Estimates for ideal, clean interfaces

surrogate r²SCAN+rVV10 predicts that Pm-3m KTaO3(110) on P63/mmc GaSe(0001) has an interfacial work of separation of 0.27 J m-2.